Surrogate-model predictions for known or invented materials (not calculations)

Q: What does ML-r2SCAN give for ScReOs (space group Pmmn)?
A: The plasma energy is 4.20 eV.

Task: estimate the ML-r2SCAN result for Pt₂Rh (space group Cmcm).
Answer: plasma energy 6.82 eV

Task: estimate the ML-r2SCAN result for Fe3Co2NiSi2 (space group P42/mcm).
Answer: plasma energy 5.12 eV

Q: What does ML-r2SCAN give for ScNiO (space group R-3m)?
A: The plasma energy is 2.63 eV.

Q: What does ML-r2SCAN give for Sc₇Ga₁₁Co₆Ge₂Pt₈ (space group P6/mmm)?
A: The plasma energy is 2.28 eV.

Task: estimate the ML-r2SCAN result for CrNi9Si2 (space group P4/mmm).
Answer: plasma energy 2.29 eV

Task: estimate the ML-r2SCAN result for Y₄ZrPd₁₅ (space group P4/mmm).
Answer: plasma energy 3.91 eV

Task: estimate the ML-r2SCAN result for Sc₄CoGe₈ (space group Pmm2).
Answer: plasma energy 3.87 eV

Task: estimate the ML-r2SCAN result for Hf₁₆Mg₈Zr₇ScN₃₂ (space group I4/m).
Answer: intraband plasma energy at the r2SCAN level 4.59 eV

Q: What does ML-r2SCAN give for Hf₆PtSn₂ (space group P-62m)?
A: The plasma energy is 3.82 eV.

Task: estimate the ML-r2SCAN result for Rh₂PdAl₃ (space group P4/mmm).
Answer: plasma energy 5.20 eV

Task: estimate the ML-r2SCAN result for LaMgZn₂Ga (space group Imm2).
Answer: plasma energy 4.69 eV

Task: estimate the ML-r2SCAN result for ordered Ba₀.₄Ca₀.₆MgFe (space group P4/mmm).
Answer: plasma energy 2.52 eV

Q: What does ML-r2SCAN give for Sc₃Al₁₀Fe₆Tc (space group P6/mmm)?
A: The plasma energy is 1.96 eV.

Q: What does ML-r2SCAN+rVV10 give for CdBi₃ (space group Pnma)?
A: The plasma energy is 3.99 eV.

Q: What does ML-r2SCAN give for Ti₂Si (space group I4/mcm)?
A: The intraband plasma energy at the r2SCAN level is 3.12 eV.

Task: estimate the ML-r2SCAN result for VCoRh2 (space group I4/mmm).
Answer: plasma energy 4.93 eV

Q: What does ML-r2SCAN give for BaTa4ZnCu10Ni (space group P1)?
A: The plasma energy is 2.56 eV.

Task: estimate the ML-r2SCAN result for Cr₃B₄ (space group Immm).
Answer: plasma energy 2.68 eV

Q: What does ML-r2SCAN give for Y₂Ni₈Ge₅ (space group Cmmm)?
A: The plasma energy is 3.39 eV.

Q: What does ML-r2SCAN give for W₂₈Tc₄Si₇ (space group P4mm)?
A: The plasma energy is 3.75 eV.

Task: estimate the ML-r2SCAN result for MnAu₃Zn₅ (space group P6₃/mcm).
Answer: plasma energy 5.31 eV

Task: estimate the ML-r2SCAN+rVV10, from the Fermi surface result for KTl₄Ga₄Po₁₀Au₄ (space group R-3m).
Answer: mean intraband plasma frequency 2.03 eV

Task: estimate the ML-r2SCAN result for Mn₃NiRh₄ (space group Pmmm).
Answer: plasma energy 4.51 eV

Q: What does ML-r2SCAN give for In₁₈Cu₂Ni₆Sn₉S (space group P6/mmm)?
A: The plasma energy is 4.00 eV.

Q: What does ML-r2SCAN give for Ca₈Ag₂Al (space group C2/m)?
A: The plasma energy is 2.45 eV.

Task: estimate the ML-r2SCAN result for La₃YSn₂ (space group P6/mmm).
Answer: plasma energy 2.45 eV

Task: estimate the ML-r2SCAN result for Ba3MgSn6Pd10Au7 (space group Cm).
Answer: plasma energy 3.70 eV

Task: estimate the ML-r2SCAN result for Cu₂In₅Zn (space group I4/mmm).
Answer: plasma energy 8.26 eV

Q: What does ML-r2SCAN give for dimolybdenum boride (Mo₂B) (space group I4/mcm)?
A: The plasma energy is 5.85 eV.

Task: estimate the ML-r2SCAN result for ZrTiAuIn (space group P4mm).
Answer: plasma energy 3.98 eV

Q: What does ML-r2SCAN give for Ag₃Ta₄ (space group I4/mmm)?
A: The plasma energy is 4.60 eV.